{"compound": "barium copper antimonide BaCu4Sb2", "space_group": "#166", "system": "(0001) facet", "method": "ML-r²SCAN", "work function [eV]": 1.79}
{"compound": "ordered Mg2Al1.5Ga0.5Ag", "space_group": "#63", "method": "ML-r²SCAN", "bulk modulus [GPa]": 66}